Source of all values: a machine-learned model estimating the named method's output, not calculations or measurements. Some random noise has been added.

The binding energy of the complex (neutral defects, energy released on pairing) for sulfur incorporated on the oxygen sublattice next to tantalum incorporated on the titanium sublattice in anatase TiO₂ (I4₁/amd, #141), according to surrogate HSE06, is -0.41 eV.
The short answer is that the surrogate r2SCAN+rVV10 relaxed work of separation (cost per unit area of detaching the film, with the impurity on the more favourable face) for the Ni (001)/rutile-type TiO$_{2}$ (110) boundary decorated with 13.1 atoms of Ti per square nanometre (remark: this method failed a lab check: a work of adhesion's change between two substrates) is 3.7 J m⁻².
According to surrogate r2SCAN+rVV10, the impurity-modified work of separation for Pt (111) on YOF (0001) with H at 3.5 atoms per nm² between them (remark: this method failed a lab check: a work of adhesion's change between two substrates) equals 0.62 J m⁻².
The bulk-to-interface segregation energy obtained with surrogate r2SCAN for substitutional P where HfC meets Ge (111) (remark: an idealized interface) is -2.0 eV.
Modelling the HfO$_{2}$/Si (100) interface with an extra Ta atom between lattice sites (remark: an idealized interface; a learned potential made the glass) with surrogate r2SCAN, one finds that the interfacial segregation energy is 0.28 eV.
Applied to a pair made of a substitutional Zr dopant and Zr in an interstitial position in diamond cubic Si, surrogate HSE06 gives the complex binding energy for neutral pair from neutral constituents (positive = bound) as 1.48 eV.
The predicted relaxed work of adhesion for Re (0001) deposited over 7.1 B atoms per square nanometre on Mo$_{2}$C (111) (remark: not checked against measurements), using surrogate r2SCAN, is about 4.29 J m⁻².
Method: surrogate HSE06; property: interstitial binding energy (relative to the existing neutral cluster and a distant neutral interstitial, positive if bound); structure: the complex formed when one Fe atom in an interstitial position joins a dopant-vacancy complex of composition N4V in diamond cubic Si (Fd-3m); value: about 0.53 eV.
The trap binding energy (last interstitial only, all species neutral, positive if trapped) obtained with surrogate HSE06 for one Ni atom in an interstitial position bound to a single B3V defect in α-Ge is about 3.0 eV.
Estimated binding energy of the complex (> 0 is attractive) for neutral defects for a pair made of an Ag-for-Si substitution and a Sc-for-Ge substitution in zinc-blende Si0.5Ge0.5 (ordered arrangement of the alloy atoms) (surrogate HSE06): 1.9 eV.
